* C3 Mn1 Ru3 Ti2 [R-3m, No. 166]: ML-DFT-PBEsol bulk resistivity at room temperature 70 micro-ohm cm
* amorphous Hf95Y5 oxynitride with 15% N: ML-r2SCAN+rVV10 (remark: a learned potential made the glass) energy of formation -3.42 eV/atom
* F6 Hf1 Li2 [C2/c, No. 15], (021) slab: ML-r2SCAN+rVV10 IP 9.35 eV
* ZnGa2Sn2 [P4/mbm]: ML-DFT-r2SCAN intraband plasma frequency 7.78 eV
* 4H-SiC (000-1) with a Ta2Co overlayer: ML-r2SCAN with HSE06 band edges (remark: this method failed a lab check) Ec − EF at the interface 1.45 eV
* La1 S6 Sb1 Ti1 [R-3, No. 148]: an ML model of an optimally tuned hybrid with spin-orbit coupling estimated electronic band gap 1.50 eV
* As1 Dy1 Pt1 [P63/mmc, No. 194]: ML-DFT-r2SCAN intraband plasma frequency 2.94 eV
* Ca1 Ge1 N4 Sc2 [Cmcm, No. 63]: ML-DFT-r2SCAN heat of formation -1.42 eV/atom
* Nd3GdB4TeO14 [R3c]: ML-DFT-HSE06 (remark: 4f levels left out) estimated electronic band gap 4.98 eV
* glassy P0.38Mo0.27W0.2Ti0.15: ML-DFT-r2SCAN (remark: a learned potential made the glass) material density 9.03 g/cm3
* Pd1 Sr6 Zn5 [Cmmm, No. 65]: ML-DFT-r2SCAN heat of formation -0.23 eV/atom
* Mg1 Sc2 Zr1 [P4/mmm, No. 123], (212) slab: ML-DFT-r2SCAN surface energy γ 1.36 J/m2
* Bi1 Pt7 Sc2 [I4/mmm, No. 139]: ML-DFT-r2SCAN intraband plasma frequency 3.48 eV
* Cu6InGa [Pmm2]: ML-DFT-r2SCAN heat of formation -0.04 eV/atom
* Al0.36Si0.34Ca0.3O1.52 glass: ML-DFT-r2SCAN (remark: a learned potential made the glass) static relative permittivity 8.0
* Au2 Ca1 In1 [P63/mmc, No. 194]: ML-DFT-r2SCAN incompressibility 71 GPa
* HfFePd6 [P4/mmm]: ML-DFT-r2SCAN estimated electronic band gap 0.00 eV
* SrGeO3/Ba0.5Ca0.5TiO3 on KTaO3(001): an ML model of a dielectric-dependent hybrid + SOC (remark: this method failed a lab check) conduction band lineup (second layer measured from the first layer) 1.28 eV
* Zn0.55Ta0.27W0.18O1.77 glass: ML-r2SCAN+rVV10 (remark: a learned potential made the glass) energy of formation -2.25 eV/atom
* La1 O4 V1 [Cmc21, No. 36]: ML-DFT-HSE06 optical dielectric constant 4.98
* Li1 N1 O1 Zr1 [Cmcm, No. 63]: ML-DFT-r2SCAN optical dielectric constant 5.27
* amorphous Si51Al20Y16Ti13 oxynitride with 21% N: ML-DFT-r2SCAN (remark: a learned potential made the glass) ΔEf -2.70 eV/atom
* HfGa2ZnN4 [Pc]: ML-r2SCANh heat of formation -0.86 eV/atom
* Ge2 H2 Mg4 S9 [Cm, No. 8]: ML-DFT-r2SCAN heat of formation -0.95 eV/atom
* Pd4 Th3 [R-3, No. 148]: ML-DFT-r2SCAN estimated electronic band gap 0.00 eV
* Ba3 Cl3 Li1 S4 Si1 [P63, No. 173]: ML-DFT-HSE06 estimated electronic band gap 4.33 eV
* Hf1 S2 [Fd-3m, No. 227], Ga_Hf: ML-r2SCAN with HSE06 band edges (remark: further charges may be stable) (+/0) charge transition level above the VBM 0.30 eV
* As2 O1 Se1 Sr5 [P4/mmm, No. 123], (101) slab, from the bulk band edges: ML-DFT-HSE06 IP 2.60 eV
* BP (001) with a Mo3S4 overlayer: ML-DFT-r2SCAN γ_int 1.08 J/m2
* Si0.21875Ge0.65625Sn0.125/Si0.65625Ge0.34375 on Ge(001): ML-HSE06 + SOC (remark: this method failed a lab check) conduction band lineup (second layer measured from the first layer) -0.52 eV
* K (110) in contact with O-terminated PtCoO2 (01−11): ML-r2SCAN+rVV10 (remark: this method failed a lab check) W_sep 1.66 J/m2
* Br1 O1 Pr1 [P4/nmm, No. 129], H_i: an ML model of the study of a defect (r2SCAN+rVV10, against HSE06's band edges) (remark: further charges may be stable) defect formation enthalpy at mid-gap EF under the growth conditions most favourable to the defect 1.56 eV